Surrogate-model predictions

At the ML-predicted r²SCAN+rVV10 level, CaGe2O5(100)/hexagonal CdSe(11-20) shows an ideal work of separation (W_sep) of 0.4 J m-2. According to ML-predicted r²SCAN+rVV10, ScPt(110)/CdAs2O6(10-12) (remark: this method failed a lab check: work of separation) has an ideal work of separation (W_sep) of 3 J m-2. At the ML-predicted r²SCAN+rVV10 level, Ccce AuSn4(001) on Fm-3m TiN(100) shows an ideal work of separation (W_sep) of 0.9 J m-2. According to ML-predicted r²SCAN+rVV10, ScAl3N4(010) [wurtzite (11-20)]/MoSe2(0001) has an ideal work of separation (W_sep) of 0.4 J m-2. At the ML-predicted r²SCAN+rVV10 level, Zr2Si(001)/cubic GaN(100) (remark: this method failed a lab check: work of separation) shows an ideal work of separation (W_sep) of 5.7 J m-2. At the ML-predicted r²SCAN+rVV10 level, SiO2(101) (P4_12_12)/MnTiO3(0001) shows an ideal work of separation (W_sep) of 1.9 J m-2. At the ML-predicted r²SCAN+rVV10 level, LaRu2(111)/TaB2(0001) shows an ideal work of separation (W_sep) of 4.3 J m-2. At the ML-predicted r²SCAN+rVV10 level, Pm-3m BaSnO3(110) on Pm-3m TlBr(110) shows an ideal work of separation (W_sep) of 0.9 J m-2. At the ML-predicted r²SCAN+rVV10 level, AlInAs2(112) [zincblende (110)]/SrZnO2(001) shows an ideal work of separation (W_sep) of 1.7 J m-2. At the ML-predicted r²SCAN+rVV10 level, CuGaS2(110)/YAlO3(001) shows an ideal work of separation (W_sep) of 1.5 J m-2. According to ML-predicted r²SCAN+rVV10, ZnWO4(010) with a Nb(110) overlayer (remark: this method failed a lab check: a work of adhesion's change between two substrates) has a separation work of 2.1 J m-2. According to ML-predicted r²SCAN+rVV10, CuS(0001)/SnO2(100) (remark: this method failed a lab check: work of separation) has an ideal work of separation (W_sep) of 0.9 J m-2. At the ML-predicted r²SCAN+rVV10 level, ZnSe(111)A/cubic ZnS(111)B shows an ideal work of separation (W_sep) of 1.6 J m-2. At the ML-predicted r²SCAN+rVV10 level, Nb3Se4(11-20)/GeS(100) (remark: this method failed a lab check: work of separation) shows an ideal work of separation (W_sep) of 0.4 J m-2. At the ML-predicted r²SCAN+rVV10 level, ZrC(100)/Mo3Te4(10-11) shows an ideal work of separation (W_sep) of 0.8 J m-2. At the ML-predicted r²SCAN+rVV10 level, RbSmS2(10-14)/SnNb2O6(100) shows an ideal work of separation (W_sep) of 0.4 J m-2.